None of the values below was calculated or measured; each is a machine-learned estimate of what the named method would yield. Some random noise has been added.

Based on ML-r2SCAN, the segregation energy (negative when the best interface site is more stable than a site inside the semiconductor) for Te substituting for Ge at the Hf/Ge(001) interface (remark: an idealized interface) is estimated at -2.3 eV.
Here the dopant segregation energy for Cl at an interstitial site at the W5Si3/Si(111) interface (remark: an idealized interface) is given by ML-r2SCAN as -3.46 eV.
For the Y/SiGe(001) heterointerface hosting an interstitial Ag atom (remark: an idealized interface), ML-r2SCAN gives the dopant segregation energy (best interface site relative to the semiconductor interior, negative if the interface is preferred) as about -3.1 eV.
For an extra B atom between lattice sites placed at the amorphous Ga2O3-on-Ge(001) interface (remark: an idealized interface; a learned potential made the glass), the energy of segregation (dopant at the optimal interface site minus dopant in the semiconductor) at the ML-r2SCAN level of theory is about -5.08 eV.
With the ML-r2SCAN functional, the segregation energy (dopant energy at the best interface site minus that inside the semiconductor) for one H atom in an interstitial position at the junction of Hf3Si2 and Si(111) (remark: an idealized interface) works out to -1.76 eV.
Next is the Se_Si substitutional defect sitting between the Mo3Si film and the Si(110) surface (remark: an idealized interface), where ML-r2SCAN puts the interfacial segregation energy at -2.2 eV.
In ML-r2SCAN, the best-site segregation energy associated with Se on the Si sublattice at the Os/Si(111) interface (remark: an idealized interface) is -1.92 eV.
The ML-r2SCAN prediction for the segregation energy (best interface site versus semiconductor bulk, negative values favour pile-up) of LaSi on Ge(110) with one Al atom in place of a host Ge atom at the interface (remark: an idealized interface) is -0.44 eV.
For the interface segregation energy of Pd3B (relaxed from COD 1511295) on Si(001) with a single Fe interstitial at the interface (remark: an idealized interface), ML-r2SCAN yields about -2.02 eV.
The ML-r2SCAN data give the interface segregation energy (lowest-energy interface site minus semiconductor bulk site) for substitutional Te on the Si site at the plane of contact between IrSi (MnP type) and SiGe(110) (remark: an idealized interface) as -1.7 eV.
Method: ML-r2SCAN; property: segregation energy (minimum dopant energy over interface sites minus its energy within the semiconductor); structure: the S interstitial in the interfacial region of Ir (fcc)/Si(001) (remark: an idealized interface); value: -2.23 eV.
For a system consisting of one Au atom in an interstitial position at the Ti3Cu4/Si(001) interface (remark: an idealized interface), the ML-r2SCAN segregation energy is -2.9 eV.
The ML-r2SCAN value of the bulk-to-interface segregation energy for S on a host lattice site located at the Si(001)/Pt3Ga boundary (remark: an idealized interface) is -2.1 eV.
The best-site segregation energy that ML-r2SCAN assigns to one Ag atom in an interstitial position where Pt2Ga3 meets Ge(001) (remark: an idealized interface) is -2.4 eV.
As for interstitial Mo at the buried interface of amorphous Zr0.7La0.3O1.85-covered Si(001) (remark: an idealized interface; a learned potential made the glass), the segregation energy with ML-r2SCAN comes out at 0.5 eV.
